Estimates, from a fitted model

Table. ML-estimated formation enthalpy [eV/atom].
Cu7Si3 = -0.07
H5N4 = 0.06
NiH2 (nickel dihydride) = 0.01
Y3C2 (P-3m1, trigonal) = -0.51
MgH2Se2 = -0.62
Mg3Hf5 (P63/mcm, hexagonal) = -0.03
HfAl0.76Zn2.24 = -0.38
CaSi2S5 = -1.23
RuLa = -0.23
Ni2SO5 = -1.45
SbTb3O6 = -3.27
Bi1.98Fe0.02Zr2O7 = -2.57
Ga12HgPb3S22 = -0.81
YAgO2 = -2.53
BrN (P21/c, monoclinic) = 0.23
Co2Cs3Cl9 = -1.59
Ti3N4 (titanium(IV) nitride) = -1.55
Ni3Ba (R-3m, rhombohedral) = -0.08
CeAgRb2I6 = -1.46
Dy3As = -0.84
Zr0.05Ti0.95O2 (P42/mnm, tetragonal) = -3.28
Cr2SiS4 = -0.85
Ga3Rb2H11 = -0.15
IrPd2O4 = -0.74
Ba2SiH2O5 = -2.71
Hg2Te3O8 = -0.96
YSb2 = -0.86
EuI3 (europium(III) iodide) = -1.50
Ce3Sb4Te3S17Se4 = -0.70
PbFeO3 = -1.41
K3WN3 = -0.54
Cu2NiSnS4 = -0.45